Ir(111)/monolayer ZrS3 junction / ML-r2SCAN+rVV10 / unrelaxed work of adhesion: 2.01 J/m²
TiS2/monolayer SnSe junction / ML-r2SCAN+rVV10 / unrelaxed work of adhesion: 0.41 J/m²